None of the values below was calculated or measured; each is a machine-learned estimate of what the named method would yield. Some random noise has been added.

Note that the surrogate r2SCAN segregation energy (final minus initial energy as the dopant leaves the semiconductor interior for the best interface site) for Zn on a host lattice site at the buried interface of SrO-covered SiGe (100) (remark: an idealized interface; a learned potential made the glass) is -0.1 eV.
The minimum segregation energy (interface minus semiconductor interior, at the most favourable site) for As occupying one Si site where Tb$_2$O$_3$ meets Si (100) (remark: an idealized interface; a learned potential made the glass), according to surrogate r2SCAN, is about -0.4 eV.
Method: surrogate r2SCAN; property: dopant segregation energy; structure: Re on Si (110) with S at an interstitial site at the interface (remark: an idealized interface); value: -2.10 eV.
Going by surrogate r2SCAN, the segregation energy (best interface site versus semiconductor bulk, negative values favour pile-up) for Sc at an interstitial site at an interface site in the NbPt$_2$/Si (110) stack (remark: an idealized interface) should be -2.7 eV.
The surrogate r2SCAN interfacial segregation energy for one B atom in an interstitial position at the boundary between SiGe (100) and a film of TiN (remark: an idealized interface) is -3.0 eV.
For the Te_Ge substitutional defect at the interface of Ge (111) with an overlayer of Gd$_3$Si$_5$ (remark: an idealized interface), the surrogate r2SCAN interface segregation energy (lowest-energy interface site minus semiconductor bulk site) is -2.5 eV.
For one vanadium atom in an interstitial position in the interfacial region of Pd/Ge (100) (remark: an idealized interface), surrogate r2SCAN gives the segregation energy (minimum dopant energy over interface sites minus its energy within the semiconductor) as -2.0 eV.
For a system consisting of the Cr$_3$Ge/SiGe (100) interface with the Al_i defect (remark: an idealized interface), the surrogate r2SCAN best-site segregation energy (interface minus semiconductor interior) is -3.2 eV.
Entry for one Mo atom in an interstitial position at the plane of contact between alpha-FeSi$_2$ and Si (100) (remark: an idealized interface): surrogate r2SCAN segregation energy (negative when the best interface site is more stable than a site inside the semiconductor) = -2.1 eV.
Based on surrogate r2SCAN, the dopant segregation energy (positive if the dopant prefers the semiconductor interior to every interface site) for an interstitial Sc atom in the interfacial region of Ta$_2$B (relaxed from COD 1511330)/Si (111) (remark: an idealized interface) is estimated at -2.69 eV.
At the surrogate r2SCAN level, the segregation energy per dopant atom for a single Cr interstitial located at the Ge (110)/Ru$_2$Si (Co2Si type) boundary (remark: an idealized interface) is about -3.4 eV.
Entry for a single Cr interstitial at the interface that Si (110) forms with Mo (bcc) (remark: an idealized interface): surrogate r2SCAN energy of segregation (dopant at the optimal interface site minus dopant in the semiconductor) = -2.3 eV.
Q: What is the surrogate r2SCAN interface segregation energy (referenced to the dopant inside the semiconductor, negative if the best interface site attracts it) for the Zn_i defect at the plane of contact between TiO$_2$ and Ge (100) (remark: an idealized interface; a learned potential made the glass)? A: -2.92 eV.
Next is B substituting for Ge at the interface that Ge (100) forms with VSi$_2$ (CrSi2 type) (remark: an idealized interface), where surrogate r2SCAN puts the segregation energy (energy change on moving the dopant from inside the semiconductor to its most stable interface site) at about 0.1 eV.
This section concerns substitutional Sn on the Si site at the interface that SiGe (100) forms with TaRu (relaxed from COD 1523017) (remark: an idealized interface), whose segregation energy (negative when the best interface site is more stable than a site inside the semiconductor) in surrogate r2SCAN is -0.8 eV.
Within the surrogate r2SCAN approximation, the interface segregation energy (lowest-energy interface site minus semiconductor bulk site) for the Rh$_2$Si/Si (111) heterointerface hosting Sb substituting for Si (remark: an idealized interface) takes the value -1.16 eV.
The entry for substitutional Ga on the Si site at the Yb$_3$Ge$_5$/Si (111) interface (remark: an idealized interface) records the surrogate r2SCAN interface segregation energy (lowest-energy interface site minus semiconductor bulk site) as about -1.1 eV.
The short answer is that the surrogate r2SCAN interfacial dopant segregation energy for B occupying one Si site at the interface of HfH$_2$ on Si (100) (remark: an idealized interface) is -0.9 eV.
